Q: What does ML-r2SCAN meta-GGA give for Ba3ZrIn5Mo2 (Fd-3m, #227)?
A: The second-order elastic constant C44 is 29.1 GPa.

Task: estimate the ML-r2SCAN meta-GGA result for BaSrGe2BRh4 (P1, #1).
Answer: second-order elastic constant C44 36.4 GPa

Q: What does ML-r2SCAN meta-GGA give for Y2Pd4MgSn3 (P-4m2, #115)?
A: The second-order elastic constant C44 is 21.4 GPa.

Q: What does ML-r2SCAN meta-GGA give for Zr3SN (R-3, #148)?
A: The second-order elastic constant C44 is 98.8 GPa.

Q: What does ML-r2SCAN meta-GGA give for RbMgPd2Ge (I-4m2, #119)?
A: The second-order elastic constant C44 is 15.4 GPa.

Task: estimate the ML-r2SCAN meta-GGA result for CaAlFe7 (P4/mbm).
Answer: second-order elastic constant C44 55.9 GPa

Q: What does ML-r2SCAN meta-GGA give for Sr26CaYFeSeO29 (P21/m)?
A: The second-order elastic constant C44 is 55.5 GPa.

Q: What does ML-r2SCAN+rVV10 give for Ba7Al3GaAs9 (Pmmn, #59)?
A: The second-order elastic constant C44 is 20.9 GPa.

Q: What does ML-r2SCAN+U give for HfGe(BO3)2 (R-3, #148)?
A: The second-order elastic constant C44 is 50.7 GPa.

Task: estimate the ML-r2SCAN meta-GGA result for ZrRh4Zn2In (P4/mmm, #123).
Answer: second-order elastic constant C44 93.3 GPa

Q: What does ML-r2SCAN meta-GGA give for Cs3Ag (P63/mcm, #193)?
A: The second-order elastic constant C44 is 1.1 GPa.

Task: estimate the ML-r2SCAN meta-GGA result for Zn3FeGaO6 (Cm, #8).
Answer: second-order elastic constant C44 51.9 GPa

Q: What does ML-r2SCAN meta-GGA give for Ca2MgPt2Zn3 (Cm)?
A: The second-order elastic constant C44 is 37.2 GPa.

Q: What does ML-r2SCAN+U and HSE06 give for Y4LuTa3O16 (P-1, #2)?
A: The second-order elastic constant C44 is 68.8 GPa.

Q: What does ML-r2SCAN meta-GGA give for LaSc2Zn4 (Immm, #71)?
A: The second-order elastic constant C44 is 34.4 GPa.

Q: What does ML-r2SCAN meta-GGA give for NaMg4Te3O11 (P-1, #2)?
A: The second-order elastic constant C44 is 37.8 GPa.

Q: What does ML-r2SCAN meta-GGA give for ZnRuS4 (P21/c, #14)?
A: The second-order elastic constant C44 is 69.2 GPa.

Task: estimate the ML-r2SCAN meta-GGA result for WIr8 (I4/mmm, #139).
Answer: second-order elastic constant C44 243.0 GPa

Q: What does ML-r2SCAN meta-GGA give for MgZnCr3Pd3Rh (I-4m2, #119)?
A: The second-order elastic constant C44 is 93.4 GPa.

Task: estimate the ML-r2SCAN+rVV10 result for Bi3S4 (C2/m, #12).
Answer: second-order elastic constant C44 8.4 GPa

Task: estimate the ML-r2SCAN meta-GGA result for NaAg3N4O12 (R3m, #160).
Answer: second-order elastic constant C44 7.8 GPa

Q: What does ML-r2SCAN+rVV10 give for Co3Sn3As4 (Fm-3m, #225)?
A: The second-order elastic constant C44 is 43.9 GPa.

Task: estimate the ML-r2SCAN meta-GGA result for Ti5ZnAl2 (I4/mmm, #139).
Answer: second-order elastic constant C44 102.2 GPa

Task: estimate the ML-r2SCAN+U result for YMo2O4 (C2/m, #12).
Answer: second-order elastic constant C44 70.2 GPa